Task: estimate the ML-r2SCAN result for Ta<sub>7</sub>V<sub>7</sub>MoPoO<sub>40</sub> in Cm.
Answer: formation energy -2.67 eV/atom

Q: What does ML-r2SCAN+rVV10 with HSE06 band edges give for Pm-3m NbRh3(110) on Pna21 ZnSiN2(120) (remark: this method failed a lab check)?
A: The φ<sub>Bn</sub> is 2.50 eV.

Q: What does ML-r2SCAN give for NbNiSi<sub>2</sub>(110) surface in Pnma?
A: The workfunction is 4.53 eV.

Q: What does ML-r2SCAN+rVV10 give for KScTe<sub>2</sub>(110) surface in Fd-3m?
A: The ionisation energy is 4.39 eV.

Q: What does ML-r2SCAN give for La<sub>21</sub>Al<sub>14</sub>Fe<sub>3</sub>Pt<sub>29</sub> in C2?
A: The K<sub>0</sub> is 102 GPa.

Task: estimate the ML-HSE06 with spin–orbit coupling result for the Ga<sub>0.25</sub>Al<sub>0.75</sub>Sb/AlSb<sub>0.9375</sub>As<sub>0.0625</sub> heterojunction on MgSe<sub>0.3125</sub>Te<sub>0.6875</sub>(001) (remark: this method failed a lab check).
Answer: valence band offset of the first layer with respect to the second layer 0.13 eV

Task: estimate the ML-r2SCAN with hybrid band edges result for the ML tungsten diselenide–Ti<sub>0.8</sub>La<sub>0.2</sub>O<sub>1.63</sub>N<sub>0.18</sub> interface (remark: a learned potential made the glass; this method failed a lab check).
Answer: conduction band offset of the insulator with respect to the semiconductor 0.37 eV

Task: estimate the ML-r2SCAN result for RbGaMo<sub>2</sub>O<sub>8</sub> in C2/m (remark: without LO-TO splitting).
Answer: highest-frequency Γ mode without LO–TO splitting 992 cm⁻¹

Q: What does ML-r2SCAN give for CaRh<sub>6</sub>Bi<sub>4</sub> in P6/mmm?
A: The shear modulus G is 40.2 GPa.

Task: estimate the ML-r2SCAN result for LaZn<sub>2</sub>Ru<sub>2</sub> in I4/mmm.
Answer: K<sub>0</sub> 113 GPa

Q: What does ML-HSE06 with spin–orbit coupling give for In0.8125Ga0.1875As/In0.75Al0.25As on InP(001) (remark: this method failed a lab check)?
A: The conduction band offset of the second layer with respect to the first layer is 0.32 eV.

Task: estimate the ML-r2SCAN with HSE06 band edges result for a PtZn/zinc oxide (000-1) Schottky contact (remark: this method failed a lab check).
Answer: φ<sub>Bn</sub> 0.14 eV

Task: estimate the ML-r2SCAN with HSE06's shift result for melt-quenched amorphous Zr<sub>0.39</sub>Hf<sub>0.28</sub>La<sub>0.18</sub>Mg<sub>0.15</sub>O<sub>0.88</sub>N<sub>0.587</sub> (remark: a learned potential made the glass; this method failed a lab check).
Answer: estimated E<sub>g</sub> (Tauc) 3.31 eV

Task: estimate the ML-r2SCAN result for a dilute Au dopant in Al in P6<sub>3</sub>/mmc.
Answer: solution enthalpy referenced to the pure solute element -0.35 eV

Task: estimate the ML-HSE06 result for gallium-site magnesium in ordered Ga<sub>0.25</sub>Al<sub>0.75</sub>P in P-43m (remark: further charges may be stable).
Answer: acceptor level (0/−) above E<sub>v</sub> 0.08 eV

Task: estimate the ML-r2SCAN result for LiMoSbO<sub>6</sub>(110) surface in Pbcn (from the bulk band edges).
Answer: ionisation energy 8.60 eV

Q: What does ML-r2SCAN+U and HSE06 give for Na<sub>2</sub>Co(SeO<sub>4</sub>)<sub>2</sub>·2H<sub>2</sub>O in P-1?
A: The high-frequency dielectric constant is 2.66.

Task: estimate the ML-r2SCAN+rVV10 result for Ag<sub>2</sub>AuNbSe<sub>4</sub> in P-42m.
Answer: shear modulus G 12.9 GPa

Task: estimate the ML-r2SCAN+rVV10 with HSE06 band edges result for Fm-3m CeO2(110) on P3121 Te(10-10).
Answer: valence band offset of the film with respect to the substrate -2.19 eV

Task: estimate the ML-r2SCAN+rVV10 result for a Nb<sub>4</sub>O<sub>5</sub> (100) (P4<sub>2</sub>/nmc)/molybdenum diselenide (0001) (P6<sub>3</sub>/mmc) junction (remark: this method failed a lab check).
Answer: ideal work of separation (W<sub>sep</sub>) 1.13 J/m2

Task: estimate the ML-r2SCAN+U result for the (10-1) surface of PbNb2O6 in C2/m.
Answer: ionisation energy 6.67 eV

Task: estimate the ML-r2SCAN+rVV10 with HSE06 band edges result for sodium fluoride (100) (Fm-3m) on a terbium phosphate (110) (I4<sub>1</sub>/amd) substrate (remark: 4f levels left out).
Answer: valence band offset of the film with respect to the substrate -1.61 eV

Task: estimate the ML-r2SCAN result for melt-quenched amorphous (TiO<sub>2</sub>)<sub>0.553</sub>(Y<sub>2</sub>O<sub>3</sub>)<sub>0.224</sub>(Al<sub>2</sub>O<sub>3</sub>)<sub>0.092</sub>(SiO<sub>2</sub>)<sub>0.132</sub> (remark: a learned potential made the glass).
Answer: formation energy E<sub>f</sub> -3.27 eV/atom

Task: estimate the ML model of a dielectric-dependent hybrid with spin–orbit coupling result for the sodium antimonate/yttrium scandate heterojunction on NaNbO<sub>3</sub>(001) (remark: this method failed a lab check).
Answer: valence band offset of the first layer with respect to the second layer -0.98 eV